ML-r2SCAN+rVV10 with HSE06 band edges predicts that P-6m2 TaN(10-10) on Cmce BaB2Se6(001) (remark: this method failed a lab check) has a Schottky barrier to the conduction band of 2.00 eV.